These calculated values have been blurred a little, so none is exact

1. ferroelectric orthorhombic HfO2, C on O's site next to interstitial H: approximate HSE06 +3/+1 level relative to the VBM 2.17 eV
2. wurtzite AlN, B on Al's site next to Ga on Al's site: approximate HSE06 transition level above valence band (+1/0) 0.32 eV
3. Hf0.5Zr0.5O2 in hafnia's polar orthorhombic form, with Hf and Zr in alternate (001) planes, O atom at an interstitial site beside Si substituting for Hf: approximate HSE06 E(0/-2) − E_VBM 2.52 eV
4. silicon, Ni_i defect with S substituting for Si as its nearest neighbour: approximate HSE06 (remark: S_Si–Ni_i(-1) has rearranged away from the named sites) ε(0/-1) referenced to the valence band edge 1.34 eV
5. theta-Al2O3 (C2/m), Ga at an Al site: approximate HSE06 (remark: at or just beyond a band edge in HSE06) position of the 0/-1 level above the VBM 6.89 eV
6. BN (F-43m), C on N's site next to Mg on B's site: approximate HSE06 thermodynamic charge transition level (+1/0) from the valence band -0.39 eV
7. monoclinic ZrO2 (P21/c), F on O's site next to Sc on Zr's site: approximate HSE06 transition level for +1/0 relative to the VBM -0.19 eV
8. β-Ga2O3 (C2/m), Zn at a site normally held by Ga and one Ga atom in an interstitial position on neighbouring sites: approximate HSE06 (remark: at or just beyond a band edge in HSE06) transition level above valence band (+2/0) 4.47 eV